Predictions of a model fitted to DFT for real and hypothetical materials (not first-principles results).

| crystal | symmetry | case | method | remark | result |
|---|---|---|---|---|---|
| NiSi2(110)/single-layer SnS junction | - | - | ML-r²SCAN+rVV10 | - | unrelaxed interfacial cleavage energy 0.62 J/m^2 |
| junction between InxGa1−xAs (x = 0.6875) and GaAs1−xSbx (x = 0.0625), (001) orientation, at the in-plane lattice constant of GaAs | - | - | ML-HSE06 with spin–orbit coupling | this method failed a lab check | barrier height for holes going from In0.6875Ga0.3125As to GaAs0.9375Sb0.0625 0.14 eV |
| Mn4OsP | P-3m1, no. 164 | - | ML-r²SCAN | - | shear modulus 71 GPa |
| non-crystalline GaGeSiSe (atomic ratio Ga:Ge:Si:Se = 9:19:5:67) | - | - | ML-r²SCAN+D3 | a learned potential made the glass | ΔEf -0.28 eV per atom |
| CaCu3Ga2Sb2O12 (110) | Pn-3, no. 201 | - | ML-r²SCAN+U+rVV10 | - | surface energy 1.88 J/m^2 |
| Ba2Mg3O5 | P4/nmm, no. 129 | neutral O vacancy (V_{O}), oxygen-rich environment | ML-HSE | - | defect formation enthalpy ΔHf 5.96 eV |
| SrHf0.25Ge0.75O3/Ba0.5Sr0.5Sn0.75Ge0.25O3 on K0.5Na0.5Ta0.5Nb0.5O3(001) | - | - | an ML model of a dielectric-dependent hybrid with spin–orbit coupling | this method failed a lab check | barrier height for holes going from SrHf0.25Ge0.75O3 to Ba0.5Sr0.5Sn0.75Ge0.25O3 0.45 eV |
| LaPd2Zn | Pmmn, no. 59 | - | ML-r²SCAN | - | heat of formation -0.75 eV per atom |
| SrMg2As2(10-11) (P-3m1)/ZnO(10-10) (P63mc) heterojunction | - | - | ML-r²SCAN+rVV10 with HSE06 band edges | - | barrier height for holes going from SrMg2As2 to ZnO 2.09 eV |
| ThP2S6 | Fdd2, no. 43 | - | ML-r²SCAN and r²SCAN+rVV10 | - | εs 7.9 |
| NaTaAg2Au2F7 | P21/m | - | ML-r²SCAN | - | estimated Eg 0.00 eV |
| R-3 Mo3Te4(10-11) on Fm-3m CdO(100) | - | - | ML-r²SCAN+rVV10 with HSE06 band edges | this method failed a lab check | n-type SBH -0.42 eV |
| Sb(0001)/single-layer PdSe2 junction | - | - | ML-r²SCAN+rVV10 | - | unrelaxed interfacial cleavage energy 0.32 J/m^2 |
| Mg54Ti16Zr12B18 glass (at.%) | - | - | ML-r²SCAN | a learned potential made the glass; the modulus is about 15% above a fully relaxed glass's | Young's modulus E 63 GPa |
| Al2CrS4 | P-1, no. 2 | - | ML-r²SCAN, quasi-harmonic to first order | - | r2SCAN-calculated average linear thermal expansivity at room temperature 10.7 ×10⁻⁶ K⁻¹ |
| Ni host with Rh solute at T = 700 K | - | - | ML-r²SCAN | - | segregation free energy at grain boundaries (ΔF_seg) -0.25 eV |